| formula | space group | functional | result |
|---|---|---|---|
| GaGe3N5(1-10) surface | #1 | ML-DFT-r2SCAN | ionization energy 5.7 eV |
| MnGaCo14(103) surface | #139 | ML-RPBE | nitrogen adsorption energy calculated with the RPBE functional -0.5 eV |